Output of a DFT surrogate for real and hypothetical materials (not simulated directly):

formula & space group & case & functional & result \\
\hline
BiHf3Si3BO16 & P-4m2 & - & ML-r2SCAN & hole effective mass 2.57 m_e \\
NaY$_{17}$Ru$_{2}$O$_{38}$ & P2$_{1}$/c & - & ML-r2SCAN & hole effective mass 11.6 m_e \\
K$_{4}$Na$_{2}$AlAs$_{3}$ & R3m & - & ML-r²SCAN+rVV10 & hole effective mass 2.66 m_e \\
Mg$_{16}$ThSi$_{7}$O$_{32}$ & Cm & - & ML-r2SCAN & hole effective mass 11.4 m_e \\
Ba2ZrMn2PdF14 & P-4 & - & ML-r²SCAN+U & hole effective mass 22.4 m_e \\
NaK$_{2}$TlF$_{6}$ & R3 & - & ML-r²SCAN+rVV10 & hole effective mass 19.6 m_e \\
K$_{3}$In$_{3}$SiP$_{12}$S$_{26}$ & Cc & carriers: holes & ML-HSE06 with spin-orbit coupling where it matters, averaged at 300 K, over all directions & average hole effective mass (HSE06) 5.0 m_e \\
TiMo$_{3}$W$_{3}$SO$_{16}$ & P1 & - & ML-r²SCAN+rVV10, without spin-orbit coupling, averaged at 300 K, over all directions & average effective mass of holes 4.0 m_e \\
Cs$_{3}$Li$_{3}$Al$_{3}$CuF$_{18}$ & Imma & - & ML-r2SCAN & hole effective mass 16.2 m_e \\
K$_{2}$TcCl$_{5}$Br & I4mm & - & ML-r²SCAN+rVV10 & hole effective mass 2.28 m_e \\
LiTl$_{2}$YCl$_{6}$ & Pna2$_{1}$ & - & ML-r²SCAN+rVV10 & hole effective mass 2.01 m_e \\
Rb2CsSb2Cl9 & P321 & - & ML-r²SCAN+rVV10 & hole effective mass 0.84 m_e \\
Mg3Ti2AuF17 & C2/c & - & ML-r2SCAN & hole effective mass 23.0 m_e \\
(NH$_{4}$)$_{2}$TiP$_{4}$O$_{13}$ & P$\bar{1}$ & - & ML-r²SCAN+rVV10 & hole effective mass 13.0 m_e \\
NaLaGd$_{16}$SO$_{22}$ & P$\bar{1}$ & - & ML-r2SCAN & hole effective mass 4.3 m_e \\
Ti$_{4}$BiAuO$_{11}$ & P$\bar{6}$2c & - & ML-r2SCAN & hole effective mass 2.59 m_e \\
C$_{11}$H$_{12}$S$_{3}$ & P2$_{1}$ & - & ML-r²SCAN+rVV10 & hole effective mass 7.0 m_e \\
Al$_{15}$C$_{8}$BiS$_{8}$ & C2 & - & ML-r2SCAN & hole effective mass 1.33 m_e \\
Ba$_{2}$YO$_{3}$F & P4/nmm & - & ML-r2SCAN & hole effective mass 1.87 m_e \\
BaTl2TcH6Br8N2 & P-1 & - & ML-r²SCAN+rVV10 & hole effective mass 3.13 m_e \\
Pb5S2I6 & C2/m & - & ML-r²SCAN+rVV10 & hole effective mass 1.18 m_e \\
CsTb$_{2}$Ag$_{3}$Se$_{5}$ & Cmcm & - & ML-r²SCAN+rVV10 & hole effective mass 0.58 m_e \\
YCo$_{5}$O$_{9}$ & P2$_{1}$/c & - & ML-r2SCAN & hole effective mass 9.1 m_e \\
Al$_{5}$Ge$_{9}$Ir$_{6}$N$_{25}$ & R$\bar{3}$m & - & ML-r2SCAN & hole effective mass 1.41 m_e \\
AuAlGeSe$_{4}$ & I$\bar{4}$ & - & ML-r2SCAN & hole effective mass 0.97 m_e \\
LiZn$_{3}$WO$_{6}$ & R$\bar{3}$c & - & ML-r2SCAN & hole effective mass 4.3 m_e \\
KMnBr2F & P4/mmm & - & ML-r²SCAN+U & hole effective mass 1.91 m_e \\
BaMgBiH & P3m1 & - & ML-r²SCAN+rVV10 & hole effective mass 0.58 m_e \\
Nd3Zr2SiSb3O18 & P312 & - & ML-r2SCAN & hole effective mass 7.3 m_e \\
K$_{3}$Nd$_{2}$ScSe$_{6}$ & C2/m & - & ML-r²SCAN+rVV10 & hole effective mass 0.75 m_e \\
Rb$_{5}$Li$_{2}$Al$_{2}$InSbAs$_{4}$ & P$\bar{1}$ & carriers: holes & ML-HSE06 with spin-orbit coupling where it matters, averaged at 300 K, over all directions & average hole effective mass (HSE06) 1.24 m_e \\
Cd(OH)Cl & P63mc & - & ML-r²SCAN+rVV10, averaged at 300 K & average effective mass of holes 2.35 m_e \\